These calculated values have been blurred a little, so none is exact

According to approximate HSE06, a nearest-neighbor pair of O at a N site and C replacing a N atom in hexagonal GaN has a stabilization energy of the pair in C_N(0) + O_N(+1) → C_N–O_N(+1) of 0.38 eV.